Estimates for ideal, clean interfaces

According to ML-r2SCAN+rVV10, MgO2H2(0001) (P-3m1) with a Li2Te(111) (Fm-3m) overlayer has a work per unit area to separate the interface into two free surfaces of 0.3 J/m².

According to ML-r2SCAN+rVV10, KHoS2(0001) (R-3m) with a PtS(100) (P42/mmc) overlayer has a work per unit area to separate the interface into two free surfaces of 0.9 J/m².

At the ML-r2SCAN+rVV10 level, BaTiSi3O9(0001) (P-6c2) with a Sn(100) (I41/amd) overlayer (remark: this method failed a lab check: work of separation) shows a work per unit area to separate the interface into two free surfaces of 1 J/m².

At the ML-r2SCAN+rVV10 level, Pnma PbCl2(100) on Pa-3 MgSe2(100) shows a work per unit area to separate the interface into two free surfaces of 0.5 J/m².

According to ML-r2SCAN+rVV10, a film of NiAl(110) on HfN(110) (remark: this method has passed no lab check, and failed one on pairs that react) has a reversible work per unit area to separate the interface into two free surfaces of 3 J/m².

According to ML-r2SCAN+rVV10, Fd-3m YNi2(100) on I4/mmm WSi2(001) has a work per unit area to separate the interface into two free surfaces of 3.9 J/m².

At the ML-r2SCAN+rVV10 level, Fe4N(100) (Pm-3m) with a La2BiO2(101) (I4/mmm) overlayer shows a work per unit area to separate the interface into two free surfaces of 2.1 J/m².

According to ML-r2SCAN+rVV10, ScS(100) (Fm-3m) with an Y2C3(100) (I-43d) overlayer has a work per unit area to separate the interface into two free surfaces of 1.2 J/m².

According to ML-r2SCAN+rVV10, HfO2(001) (P42/nmc) with a NiCl2(0001) (R-3m) overlayer has a work per unit area to separate the interface into two free surfaces of 0.3 J/m².

According to ML-r2SCAN+rVV10, a film of Rh(111) on MoSi2(101) (remark: this method has passed no lab check, and failed one on pairs that react) has a reversible work per unit area to separate the interface into two free surfaces of 4.7 J/m².

According to ML-r2SCAN+rVV10, a film of Pt3Sn(111) on MoO2(−101) (remark: this method has passed no lab check, and failed one on pairs that react) has a reversible work per unit area to separate the interface into two free surfaces of 1.2 J/m².

At the ML-r2SCAN+rVV10 level, Al(100) (Fm-3m) with an Ir2P(100) (Fm-3m) overlayer shows a work per unit area to separate the interface into two free surfaces of 6.5 J/m².